README: all listed values are machine-learned estimates of what the stated method would give and should not be cited as calculations or measurements. Some random noise has been added.

With ML-predicted r2SCAN, the segregation energy (minimum dopant energy over interface sites minus its energy within the semiconductor) for Na on Si(110) with a single B atom replacing Si at the interface (remark: an idealized interface) is -0.29 eV.
For the interfacial segregation energy (energy at the preferred interface site, taking the semiconductor interior as zero) for an extra Ti atom between lattice sites at the buried interface of amorphous La2O3-covered Si(001) (remark: an idealized interface; a learned potential made the glass), the ML-predicted r2SCAN value is -3.2 eV.
With the ML-predicted r2SCAN functional, the interface segregation energy (referenced to the dopant inside the semiconductor, negative if the best interface site attracts it) for the Al_i defect located at the Ge(111)/Zr boundary (remark: an idealized interface) works out to -3.18 eV.
In the ML-predicted r2SCAN description of one W atom in an interstitial position at the buried interface of NbSi2 (CrSi2 type)-covered SiGe(110) (remark: an idealized interface), the dopant segregation energy (best interface site relative to the semiconductor interior, negative if the interface is preferred) is about -3.3 eV.
The ML-predicted r2SCAN segregation energy per dopant atom for one Cu atom in an interstitial position at the Na (bcc)/SiGe(110) interface (remark: an idealized interface) is -1.3 eV.
For a system consisting of an interstitial Li atom at the Be/Ge(110) interface (remark: an idealized interface), the ML-predicted r2SCAN segregation energy per atom (most stable interface position minus a position inside the semiconductor) is -0.4 eV.
The predicted best-site segregation energy for a single Cr interstitial where Ti5Si3 meets SiGe(001) (remark: an idealized interface), using ML-predicted r2SCAN, is about -3.99 eV.
The entry for a substitutional Sn atom at the SiGe(001) face beneath a layer of Ti5Si3 (remark: an idealized interface) records the ML-predicted r2SCAN segregation energy (final minus initial energy as the dopant leaves the semiconductor interior for the best interface site) as -0.4 eV.
ML-predicted r2SCAN predicts the best-site segregation energy for an interstitial B atom at the interface between YNi and Si(001) (remark: an idealized interface) to be -3.90 eV.
According to ML-predicted r2SCAN, the energy of segregation (dopant at the optimal interface site minus dopant in the semiconductor) for a single W interstitial at the plane of contact between amorphous Si0.6Ca0.4O1.16N0.29 and SiGe(001) (remark: an idealized interface; a learned potential made the glass) equals 0.01 eV.
Using ML-predicted r2SCAN, we find that the dopant segregation energy (best interface site relative to the semiconductor interior, negative if the interface is preferred) for an interstitial Li atom at the interface that Si(110) forms with Ni2Ga3 (remark: an idealized interface) is -1.2 eV.
